Estimated by a model fitted to DFT

Calculations on diffusion of interstitial vanadium in monoclinic hafnium dioxide (1+ charge state) with surrogate r²SCAN yield a migration barrier of 2.88 eV.
Calculations on the magnesium-bromine pair (Mg<sub>B</sub>–Br<sub>N</sub>) in c-boron nitride with ML-predicted HSE06 (remark: shallow levels aren't counted) yield a transition level (1−/1+) above E<sub>v</sub> of 5.34 eV.
With estimated HSE06, we obtain for the vacancy-niobium pair (V<sub>O</sub>–Nb<sub>Ge</sub>) in argutite (germanium oxide) an E<sub>b</sub> (Nb<sub>Ge</sub> (q = +1) + V<sub>O</sub> (q = +2) ⇌ (Nb<sub>Ge</sub>–V<sub>O</sub>) (q = +3), > 0 is attractive) of -0.7 eV.
With ML-estimated HSE06, we obtain for the tantalum-lithium pair (Ta<sub>Zn</sub>–Li<sub>Zn</sub>) in ZnO (zinc(II) oxide) an E<sub>b</sub> (neutral defects, > 0 is attractive) of 3.14 eV.
With ML-HSE06, we obtain for the nickel-iron pair (Ni<sub>i</sub>–Fe<sub>i</sub>) in diamond (carbon) an E<sub>b</sub> (E<sub>F</sub> = E<sub>v</sub> + E<sub>g</sub>/2, > 0 is attractive) of 1.15 eV.
With ML-HSE06, we obtain for the nitrogen-manganese pair (N<sub>O</sub>–Mn<sub>Sc</sub>) in cubic scandium(III) oxide (remark: shallow levels aren't counted) a double donor level (1+/2+) below E<sub>c</sub> of 3.73 eV.
With ML-predicted r²SCAN, we obtain for Se migration by the vacancy mechanism in NiSi (Pnma) (orthorhombic, on Ni's site, paired with a vacancy of Ni) a migration barrier of 2.34 eV.
Calculations on the magnesium-lanthanum pair (Mg<sub>In</sub>–La<sub>In</sub>) in cubic indium sesquioxide with ML-HSE06 yield an E<sub>b</sub> (La<sub>In</sub> (q = 0) + Mg<sub>In</sub> (q = +1) ⇌ (La<sub>In</sub>–Mg<sub>In</sub>) (q = +1), > 0 is attractive) of 0.64 eV.
Calculations on the vacancy-molybdenum pair (V<sub>O</sub>–Mo<sub>Ga</sub>) in beta-gallia with estimated HSE06 (remark: shallow levels aren't counted) yield a donor level (0/1+) above E<sub>v</sub> of 3.04 eV.
Calculations on the cobalt-zinc pair (Co<sub>i</sub>–Zn<sub>W</sub>) in tungstenite (tungsten disulphide) (P6<sub>3</sub>/mmc, No. 194) with ML-predicted HSE06 yield an E<sub>b</sub> (Zn<sub>W</sub> (q = -1) + Co<sub>i</sub> (q = +1) ⇌ (Zn<sub>W</sub>–Co<sub>i</sub>) (q = 0), > 0 is attractive) of 0.96 eV.
With ML-predicted r²SCAN, we obtain for diffusion of interstitial arsenic in garnet Y<sub>3</sub>Al<sub>5</sub>O<sub>12</sub> (1+ charge state) a migration barrier of 0.74 eV.
Calculations on the potassium-magnesium pair (K<sub>i</sub>–Mg<sub>Al</sub>) in theta-aluminium oxide with ML-estimated HSE06 yield an E<sub>b</sub> (neutral defects, > 0 is attractive) of 6.79 eV.
Calculations on the copper-sulfur pair (Cu<sub>i</sub>–S<sub>P</sub>) in GaP (gallium(III) phosphide) with ML-predicted HSE06 yield an E<sub>b</sub> (neutral defects, > 0 is attractive) of 1.17 eV.
With ML-estimated HSE06, we obtain for I on O's site next to S on O's site in Si2N2O (Cmc21) (remark: shallow levels aren't counted) a transition level (1−/1+) above E<sub>v</sub> of 4.69 eV.
With ML-estimated HSE06, we obtain for the hydrogen-zirconium pair (H<sub>i</sub>–Zr<sub>Be</sub>) in wurtzite beryllia an E<sub>b</sub> (p-type limit, E<sub>F</sub> = E<sub>v</sub>, > 0 is attractive) of -1.32 eV.
Calculations on diffusion of interstitial nickel in monoclinic zirconium oxide (1+ charge state) with surrogate HSE06 yield a migration barrier of 2.49 eV.
With ML-predicted HSE06, we obtain for the silicon-cadmium pair (Si<sub>Al</sub>–Cd<sub>Al</sub>) in rhombohedral lanthanum aluminum oxide (R-3c, No. 167) an E<sub>b</sub> (neutral defects, > 0 is attractive) of 4.99 eV.
With surrogate HSE06, we obtain for Sc on Y's site next to Si on O's site in cubic Y2O3 (Ia-3) an E<sub>b</sub> (Sc<sub>Y</sub> (q = 0) + Si<sub>O</sub> (q = 0) ⇌ (Sc<sub>Y</sub>–Si<sub>O</sub>) (q = 0), > 0 is attractive) of 0.82 eV.
Calculations on the iron-tellurium pair (Fe<sub>i</sub>–Te<sub>Si</sub>) in 4H-carborundum with surrogate HSE06 yield an E<sub>b</sub> (Te<sub>Si</sub> (q = +2) + Fe<sub>i</sub> (q = 0) ⇌ (Te<sub>Si</sub>–Fe<sub>i</sub>) (q = +2), > 0 is attractive) of 0.14 eV.
With ML-estimated HSE06, we obtain for the zinc-magnesium pair (Zn<sub>Ga</sub>–Mg<sub>In</sub>) in CuAu-I ordered In<sub>0.5</sub>Ga<sub>0.5</sub>As (alloy with ordered site occupancy) an E<sub>b</sub> (Mg<sub>In</sub> (q = -1) + Zn<sub>Ga</sub> (q = -1) + h⁺ ⇌ (Mg<sub>In</sub>–Zn<sub>Ga</sub>) (q = -1), > 0 is attractive) of -0.11 eV.
With ML-predicted HSE06, we obtain for Fe migration by the interstitial mechanism in WSe2 (P63/mmc) (bulk 2H, charge 0) a migration barrier of 1.04 eV.
Calculations on diffusion of interstitial antimony in tetragonal stannous oxide (3+ charge state) with estimated r²SCAN yield a migration barrier of 1.05 eV.
With ML-HSE06, we obtain for the zinc-carbon pair (Zn<sub>Si</sub>–C<sub>Si</sub>) in HfSiO<sub>4</sub> (hafnium orthosilicate) (I4<sub>1</sub>/amd, No. 141) an E<sub>b</sub> (neutral defects, > 0 is attractive) of 0.98 eV.
With surrogate r²SCAN, we obtain for Ga migration by the interstitial mechanism in AlAs (F-43m) (zinc-blende, charge 0) a migration barrier of 1.28 eV.